| Compound | Symmetry | Case | Functional | Remark | Defect formation energy E_f (EF at midgap, most favorable chemical potentials) [eV] |
|---|---|---|---|---|---|
| ordered Ga0.75Al0.25P | I-42m | Ni_Ga center | an ML model of the study of a defect (r²SCAN, against HSE06's band edges) | further charges may be stable | 1.4 |
| ordered Hg0.5Cd0.5Te | P-4m2 | Cu_i center | an ML model of the study of a defect (r²SCAN+rVV10, against HSE06's band edges) | further charges may be stable | 0.5 |